Estimates, from a fitted model

# ML-estimated formation enthalpy [eV per atom]; ML-estimated volume per atom [Å³ per atom]; ML-estimated thermal conductivity [W/(m K)]
PdCl4 (palladium(IV) chloride) -0.41 24.2 3.3
Cr0.47Re0.53O2 -1.92 10.20 11
TlPrBr4 -1.80 33.0 0.41
BaIn0.08Zn1.92N2 -0.47 15.57 2.9
TaGeCo2 -0.39 12.95 14
Ni2AlLa -0.47 18.07 19
LaGa0.18Ni4.82 -0.27 14.41 29
Ce0.8La0.2N -1.73 16.65 4.9